Estimated by a model fitted to DFT

Within surrogate r²SCAN+rVV10, a Th(100) [Fm-3m]/ZrSi₂(001) [Cmcm] stack is found to have a work of separation of 2.6 J/m². Within surrogate r²SCAN+rVV10, a MnF₂(100) [P4₂/mnm]/PbZrO₃(100) [Pbam] stack is found to have a work of separation of 0.6 J/m². Fd-3m Bi2Ru2O7(110) on P-3m1 HfSe2(0001) was studied in surrogate r²SCAN+rVV10 (remark: this method failed a lab check: work of separation), where its work of separation equals 0.6 J/m². a Bi₂Ir₂O₇(100) [Fd-3m]/VN(100) [Fm-3m] stack was studied in surrogate r²SCAN+rVV10, where its work of separation equals 1.5 J/m². Within surrogate r²SCAN+rVV10, Pnma MoGe2(001) on Pnma NiSi(011) is found to have a work of separation of 3 J/m². a Hf₂N₂S(01-11) [P-3m1]/KInTe₂(110) [I4/mcm] stack was studied in surrogate r²SCAN+rVV10, where its work of separation equals 0.4 J/m². Ta(110) on MoB(112) (α-MoB structure) was studied in surrogate r²SCAN+rVV10 (remark: this method has passed no lab check, and failed one on pairs that react), where its work of separation equals 5.1 J/m². Within surrogate r²SCAN+rVV10, a Nb(110) [Im-3m]/MgPSe₃(0001) [R-3] stack (remark: this method failed a lab check: work of separation) is found to have a work of separation of 3 J/m². a Ta(100) [Im-3m]/Sc₂C(0001) [P-3m1] stack was studied in surrogate r²SCAN+rVV10, where its work of separation equals 2.6 J/m². Within surrogate r²SCAN+rVV10, a Sc₂Se₃(001) [Fddd]/Y₃TaO₇(100) [C222₁] stack is found to have a work of separation of 1.1 J/m². P6222 NbGe2(0001) on C2/c Nb2O5(100) was studied in surrogate r²SCAN+rVV10 (remark: this method failed a lab check: work of separation), where its work of separation equals 1.4 J/m². Within surrogate r²SCAN+rVV10, a Ti₂GaC(0001) [P6₃/mmc]/SrAgP(0001) [P6₃/mmc] stack (remark: this method failed a lab check: work of separation) is found to have a work of separation of 2.9 J/m².